All results below come from a machine-learned surrogate that estimates what the named method would give; none is a calculation or measurement. Some random noise has been added.

For the binding energy (neutral pair relative to its separate neutral parts, positive if bound) of Al on the Ge sublattice and interstitial Li on neighbouring sites in Ge (Fd-3m), ML-HSE06 yields 1.1 eV.
Using ML-HSE06, we find that the overall cluster binding energy (all species neutral, positive when more stable than the fully separated parts) for the dopant-decorated vacancy Mg2Bi2V in Ge is about 5.5 eV.
Turning to Ge containing a substitutional Na atom and Cr substituting for Ge as nearest neighbours, the ML-HSE06 defect-pair binding energy (all species neutral, positive for attraction) amounts to about 1.8 eV.
For a single Sn atom replacing Ge with the As-on-Ge substitution as its nearest neighbour in germanium, we find the ML-HSE06 binding energy (energy released when two neutral defects form a neutral pair) to be 0.3 eV.
Note on a defect pair in SiGe with one Zn atom in place of a host Ge atom next to Y substituting for Ge: association energy (energy released on pairing, with all species neutral) with ML-HSE06 is about 0.73 eV.
If ML-HSE06 is used for the Se-on-Ge substitution adjacent to a substitutional Cl atom in germanium, the resulting pair binding energy (energy of the isolated neutral defects minus that of the neutral pair) is 1.9 eV.
At the ML-HSE06 level, the defect binding energy (pair and separate parts all uncharged, positive means bound) for the first-neighbour pair formed by the Au_i defect and Sn on the Si sublattice in SiGe is 0.67 eV.
The predicted binding energy (drop in energy from two distant neutral defects to one neutral pair) for one C atom in an interstitial position and a substitutional Re atom side by side in Si, using ML-HSE06, is 2.4 eV.
In ML-HSE06, the defect-defect binding energy associated with Ti on a host lattice site adjacent to one Mn atom in an interstitial position in germanium (remark: all defects neutral) is 2.9 eV.
Within ML-HSE06, the total binding energy (neutral cluster relative to all its separate neutral parts, positive if bound) for a complex of one vacancy and three N and one Sn on adjoining lattice sites in Ge (Fd-3m) comes to 5.6 eV.
